{"compound": "amorphous Ti-Mg-O (cation ratio Ti:Mg = 89:11)", "method": "ML-r2SCAN", "remark": "a learned potential made the glass", "static relative permittivity ε_r": 29.6}
{"compound": "amorphous silicon phosphorus tellurium yttrium oxide (Si0.37P0.32Te0.16Y0.15O2.085)", "method": "ML-r2SCAN", "remark": "a learned potential made the glass", "static relative permittivity ε_r": 7.6}
{"compound": "amorphous hafnium tantalum barium lanthanum oxide (Hf0.4Ta0.36Ba0.12La0.12O2)", "method": "ML-r2SCAN", "remark": "a learned potential made the glass", "static relative permittivity ε_r": 18.1}
{"compound": "amorphous Se-As-Te (40 at.% As and 4 at.% Te, balance Se)", "method": "ML-r2SCAN", "remark": "a learned potential made the glass", "static relative permittivity ε_r": 12.1}
{"compound": "amorphous Se-Ge-Sb (18 at.% Ge and 13 at.% Sb, balance Se)", "method": "ML-r2SCAN", "remark": "a learned potential made the glass", "static relative permittivity ε_r": 11.7}
{"compound": "amorphous Te-Sb-Se-Ge (25 at.% Sb, 23 at.% Se and 17 at.% Ge, balance Te)", "method": "ML-r2SCAN", "remark": "a learned potential made the glass", "static relative permittivity ε_r": 30.8}
{"compound": "amorphous SiBMgON (20.7 at.% Si, 13.4 at.% B, 4.2 at.% Mg, 53.7 at.% O and 8 at.% N)", "method": "ML-r2SCAN", "remark": "a learned potential made the glass", "static relative permittivity ε_r": 4.68}
{"compound": "amorphous SiAlON (35.6 at.% Si, 1.1 at.% Al, 44.3 at.% O and 19 at.% N)", "method": "ML-r2SCAN", "remark": "a learned potential made the glass", "static relative permittivity ε_r": 5.20}
{"compound": "amorphous SiBAlON (19.9 at.% Si, 19.1 at.% B, 2.5 at.% Al, 31.6 at.% O and 26.9 at.% N)", "method": "ML-r2SCAN", "remark": "a learned potential made the glass", "static relative permittivity ε_r": 5.18}
{"compound": "amorphous Se-Sb-Ag-Ni (12 at.% Sb, 12 at.% Ag and 11 at.% Ni, balance Se)", "method": "ML-r2SCAN", "remark": "a learned potential made the glass", "static relative permittivity ε_r": 20.7}
{"compound": "amorphous silicon aluminum boron oxide (Si0.69Al0.26B0.05O1.845)", "method": "ML-r2SCAN", "remark": "a learned potential made the glass", "static relative permittivity ε_r": 4.44}
{"compound": "amorphous Si-Se-S-Sn (25 at.% Se, 15 at.% S and 6 at.% Sn, balance Si)", "method": "ML-r2SCAN", "remark": "a learned potential made the glass", "static relative permittivity ε_r": 11.0}
{"compound": "amorphous niobium titanium lanthanum oxide (Nb0.44Ti0.31La0.25O2.095)", "method": "ML-r2SCAN", "remark": "a learned potential made the glass", "static relative permittivity ε_r": 25.6}
{"compound": "amorphous Nb-Se-Te (35 at.% Se and 6 at.% Te, balance Nb)", "method": "ML-r2SCAN", "remark": "a learned potential made the glass", "static relative permittivity ε_r": 19.1}
{"compound": "amorphous tantalum germanium aluminum magnesium oxide (Ta0.6Ge0.18Al0.11Mg0.11O2.135)", "method": "ML-r2SCAN", "remark": "a learned potential made the glass", "static relative permittivity ε_r": 13.9}
{"compound": "amorphous S60Ti25Sn15 oxide", "method": "ML-r2SCAN", "remark": "a learned potential made the glass", "static relative permittivity ε_r": 10.3}
{"compound": "amorphous Ti40Hf35Zr25 oxide", "method": "ML-r2SCAN", "remark": "a learned potential made the glass", "static relative permittivity ε_r": 23.8}
{"compound": "amorphous S-Ga-Sb (35 at.% Ga and 22 at.% Sb, balance S)", "method": "ML-r2SCAN", "remark": "a learned potential made the glass", "static relative permittivity ε_r": 17.2}
{"compound": "amorphous P-In-Ge-Ag (16 at.% In, 13 at.% Ge and 7 at.% Ag, balance P)", "method": "ML-r2SCAN", "remark": "a learned potential made the glass", "static relative permittivity ε_r": 17.6}
{"compound": "amorphous In51Zn29Y13Al7 oxide", "method": "ML-r2SCAN", "remark": "a learned potential made the glass", "static relative permittivity ε_r": 15.3}
{"compound": "amorphous Si61B24Zr15 oxide", "method": "ML-r2SCAN", "remark": "a learned potential made the glass", "static relative permittivity ε_r": 5.05}
{"compound": "amorphous Al-Y-O (cation ratio Al:Y = 72:28)", "method": "ML-r2SCAN", "remark": "a learned potential made the glass", "static relative permittivity ε_r": 11.3}
{"compound": "amorphous Ag57H31N12 at 2.088 g/cm³", "method": "ML-r2SCAN", "remark": "a learned potential made the glass", "static relative permittivity ε_r": 16.7}
{"compound": "amorphous SiAlON (34.2 at.% Si, 5.1 at.% Al, 29.7 at.% O and 30.9 at.% N)", "method": "ML-r2SCAN", "remark": "a learned potential made the glass", "static relative permittivity ε_r": 6.77}
{"compound": "amorphous SiGeON (33.3 at.% Si, 1.4 at.% Ge, 57.5 at.% O and 7.8 at.% N)", "method": "ML-r2SCAN", "remark": "a learned potential made the glass", "static relative permittivity ε_r": 4.34}
{"compound": "amorphous Si66Li23B11 oxide", "method": "ML-r2SCAN", "remark": "a learned potential made the glass", "static relative permittivity ε_r": 4.80}
{"compound": "amorphous silicon hafnium titanium magnesium oxide (Si0.42Hf0.38Ti0.1Mg0.1O1.9)", "method": "ML-r2SCAN", "remark": "a learned potential made the glass", "static relative permittivity ε_r": 10.3}
{"compound": "amorphous Si55Al37Ni8 oxide", "method": "ML-r2SCAN", "remark": "a learned potential made the glass", "static relative permittivity ε_r": 5.44}
{"compound": "amorphous Co93Ti7 oxide", "method": "ML-r2SCAN", "remark": "a learned potential made the glass", "static relative permittivity ε_r": 14.6}
{"compound": "amorphous Ge11As17S60Te12", "method": "ML-r2SCAN", "remark": "a learned potential made the glass", "static relative permittivity ε_r": 8.8}
{"compound": "amorphous Ga40Ta40Ti20 oxide", "method": "ML-r2SCAN", "remark": "a learned potential made the glass", "static relative permittivity ε_r": 15.9}
{"compound": "amorphous Zr51Ti38Si11 oxynitride with 51% N", "method": "ML-r2SCAN", "remark": "a learned potential made the glass", "static relative permittivity ε_r": 28.6}